Learned estimates of DFT results

TiAlN2(110) (P4/mmm) [rock salt (100)]/Ag2BaSnSe4(100) (I222); ML-r2SCAN+rVV10 with HSE06 band edges (remark: this method failed a lab check); electron injection barrier: 0.35 eV